Compound; Space group; Case; Functional; Surface energy [J m⁻²]
LiVMoO6; Pbcn; (010) surface; ML-r2SCAN; 0.28